Values estimated by a neural network for known or invented materials:

Q: What does ML-r2SCAN give for the VB/Si(111) interface, with segregated C?
A: The specific interface energy γ_i is 1.91 J/m2.

Q: What does ML-r2SCAN give for a Sb3W gate electrode on SiO2 (remark: a learned potential made the glass; this method failed a lab check)?
A: The effective work function of the metal on the dielectric is 4.45 eV.

Task: estimate the ML-r2SCAN result for Er2RhGa [#123].
Answer: resistivity ρ at 300 K 22.8 uOhm cm

Q: What does ML-r2SCAN on a learned potential's paths give for Ag migration by the interstitial mechanism in Ag [Fm-3m] (path: the easiest)?
A: The migration energy is 0.04 eV.

Task: estimate the ML-r2SCAN result for amorphous SiO2/HfO2 with an oxide layer of 75% Ac and 25% Ce (remark: a learned potential made the glass; this method failed a lab check; the HfO2 is largely crystalline).
Answer: threshold voltage shift -0.563 V

Task: estimate the ML-HSE06 result for Ca4MgS5 [I4/mmm].
Answer: ΔE_f -2.17 eV atom⁻¹

Q: What does ML-r2SCAN with HSE06 band edges give for the YPt2/Cd2SeTe(001) interface (remark: this method failed a lab check)?
A: The E_c − E_F at the interface is -0.18 eV.

Task: estimate the ML-r2SCAN+rVV10 result for non-crystalline Al10S36Se46Te8 (remark: a learned potential made the glass).
Answer: tensile modulus 15.0 GPa

Q: What does ML-r2SCAN+rVV10 with HSE06 band edges give for Os(0001) on Hf-ended SrHfO3(010) (orthorhombic perovskite structure)?
A: The E_c − E_F at the interface is 2.73 eV.

Q: What does ML-r2SCAN with hybrid band edges give for the InP/Hf0.9Al0.1O1.95 interface (remark: a learned potential made the glass; this method failed a lab check)?
A: The electron barrier height is 2.70 eV.

Task: estimate the ML-r2SCAN+rVV10 result for NaTlO [C2/m] (remark: without LO-TO splitting).
Answer: highest phonon wavenumber at q = 0 (without LO–TO splitting) 382 cm⁻¹

Q: What does ML-HSE06 give for NaYP4O12 [#14]?
A: The estimated band gap E_g is 7.73 eV.

Task: estimate the ML-r2SCAN with HSE06 band edges result for the Nb3Te/BeTe(001) interface (remark: this method failed a lab check).
Answer: E_c − E_F at the interface 1.92 eV

Q: What does ML-PBEsol give for Tm10In8FeCu6Pd9 [#55]?
A: The bulk modulus B is 109 GPa.

Task: estimate the ML-r2SCAN with HSE06 band edges result for Mg_O in CaCu2O4 [#88] (remark: further charges may be stable).
Answer: (1+/0) donor level above the valence band 1.79 eV

Q: What does ML-r2SCAN+rVV10 give for arsenene monolayer in contact with W(111)?
A: The work of separation without relaxation is 4.85 J/m2.

Q: What does ML-r2SCAN+rVV10 with HSE06 band edges give for the Al(111)/BaO(110) (rock salt type) interface?
A: The E_c − E_F at the interface is 0.07 eV.

Task: estimate the ML-r2SCAN result for ScTaNi4Al2 [P4/mmm].
Answer: estimated band gap E_g 0.00 eV

Q: What does ML-HSE06 give for Nb2Mo2O11 [Pmn21]?
A: The electronic dielectric constant is 4.53.

Task: estimate the ML-r2SCAN result for the PtTe/c-BN(001) interface.
Answer: specific interface energy γ_i 4.34 J/m2

Task: estimate the ML-HSE06+SOC result for the ZnSe0.125S0.875/Ga0.75Al0.25P interface on a (001) Al0.375Ga0.625P substrate (remark: this method failed a lab check).
Answer: valence band offset of ZnS0.875Se0.125 with respect to Al0.25Ga0.75P -0.80 eV

Task: estimate the ML-HSE06 result for ZnMo2O4(AsO4)2 [#14].
Answer: electronic dielectric constant 3.56

Task: estimate the ML-r2SCAN+rVV10 with HSE06 band edges result for GeSe monolayer in contact with CuZn(110) (remark: this method failed a lab check).
Answer: E_c − E_F at the interface 0.97 eV

Q: What does ML-r2SCAN give for Cs14K7ThV2Se2S [#107]?
A: The resistivity ρ at 300 K is 51 uOhm cm.